These calculated values have been blurred a little, so none is exact

According to approximate HSE06 hybrid DFT, a F–Si defect pair (Fᵢ–Si_Hf) in baddeleyite-type HfO₂ (remark: Si_Hf–F_i can rearrange into a lower defect; F_i can rearrange into a lower defect) has a binding energy (positive if they attract) (Si_Hf(0) + F_i(-1) → Si_Hf–F_i(-1)) of 0.96 eV.
According to approximate HSE06 hybrid DFT, a F–C defect pair (F_C–C_Si) in 4H-CSi has a binding energy (positive if they attract) (C_Si(0) + F_C(+2) → C_Si–F_C(+2)) of 2.13 eV.